## monoclinic In3CuPt2Sc3 (C2/m)
ML-r2SCAN results
shear modulus of elasticity: 49 GPa

## tetragonal TiLaAsO (P4/nmm)
ML-r2SCAN results
shear modulus of elasticity: 39.3 GPa